orthorhombic GaZnAg$_2$ (Imm2, orthorhombic) was studied in ML-r2SCAN meta-GGA, where its vibrational energy at 0 K equals 21.2 meV per atom.

Within ML-r2SCAN+rVV10 shifted to the HSE06 gap, monoclinic Bi$_3$GdO$_6$ (P2/c, monoclinic) is found to have a Δn(589 nm) of 0.087.

Within ML-r2SCAN meta-GGA, Th3Si2SeO9 (P4/nmm) is found to have an E(VB) − E(VB−1) of 0.000 eV.

P-3m1 Pr2O3(0001) on Fd-3m Ge(100) was studied in ML-r2SCAN+rVV10, where its smallest cross-interface atomic separation equals 1.92 angstrom.